Surrogate-model predictions

CuAlTe2 (110) covered by W5Si3 (110) / estimated r²SCAN+rVV10 (remark: this method failed a lab check: work of separation) / interface separation energy 2.14 J/m2
P4/nmm HfSiS(001) on I-42d CuInSe2(110) / estimated r²SCAN+rVV10 (remark: this method failed a lab check: work of separation) / interface separation energy 0.28 J/m2
Pnma YCuS2(100) on Cmcm KCuO2(110) / estimated r²SCAN+rVV10 / interface separation energy 0.9 J/m2
CsPbF3 (100) covered by TaSe3 (10-2) / estimated r²SCAN+rVV10 (remark: this method failed a lab check: work of separation) / interface separation energy 0.41 J/m2
P-6m2 MoC(10-10) on Fd-3m ScNi2(111) / estimated r²SCAN+rVV10 / interface separation energy 4.68 J/m2
Hf3Si2 (100) covered by LiPd (10-11) / estimated r²SCAN+rVV10 / interface separation energy 3.03 J/m2
tetragonal ZrO2 (001) covered by TaN (11-20) (P-62m) / estimated r²SCAN+rVV10 (remark: this method failed a lab check: work of separation) / interface separation energy 0.64 J/m2
Y3TaO7 (010) covered by Rb2TeCl6 (100) / estimated r²SCAN+rVV10 / interface separation energy 0.7 J/m2